Properties predicted by machine learning.

Q: What does ML-r²SCAN give for Ni9Sc2Zr (space group R-3m, rhombohedral)?
A: The largest principal plasma frequency is 3.01 eV.

Task: estimate the ML-r²SCAN result for Sc4Nb2GaSn (space group R-3m).
Answer: largest principal plasma frequency 2.92 eV

Task: estimate the ML-r²SCAN result for Ga2Cu10Ge10Ir3 (space group P-4m2).
Answer: largest principal plasma frequency 4.52 eV

Q: What does ML-r²SCAN give for CuGeNa2Se4 (space group I-4, tetragonal)?
A: The largest principal plasma frequency is 1.96 eV.

Q: What does ML-r²SCAN give for Sr8Ga2Nb (space group C2/m)?
A: The largest principal plasma frequency is 1.63 eV.

Q: What does ML-r²SCAN give for AlPuZn (space group P-62m, hexagonal)?
A: The largest principal plasma frequency is 1.61 eV.

Q: What does ML-r²SCAN give for Au2SrZn6 (space group P4/mmm, tetragonal)?
A: The largest principal plasma frequency is 7.62 eV.

Task: estimate the ML-r²SCAN result for GeSi2Ti3V3 (space group P-62m, hexagonal).
Answer: largest principal plasma frequency 2.11 eV

Q: What does ML-r²SCAN+rVV10 give for CuIn2Po4 (space group C2/m, monoclinic)?
A: The largest principal plasma frequency is 3.64 eV.

Task: estimate the ML-r²SCAN result for CO5PbTi5 (space group P-3m1, trigonal).
Answer: largest principal plasma frequency 4.15 eV

Q: What does ML-r²SCAN give for CaHf10MgBiSb (space group Pm)?
A: The largest principal plasma frequency is 2.63 eV.

Q: What does ML-r²SCAN give for Pr2Rh2Ga (space group P-1)?
A: The largest principal plasma frequency is 2.72 eV.

Task: estimate the ML-r²SCAN result for SrNi3Ge2 (space group P-421m).
Answer: largest principal plasma frequency 4.51 eV

Q: What does ML-r²SCAN give for CaPd5Ge2 (space group Immm)?
A: The largest principal plasma frequency is 4.73 eV.

Task: estimate the ML-r²SCAN result for AlMg8Pd3Rh9Zr3 (space group P-3m1, trigonal).
Answer: largest principal plasma frequency 3.75 eV

Q: What does ML-r²SCAN give for D019 Al3Ti?
A: The largest principal plasma frequency is 4.69 eV.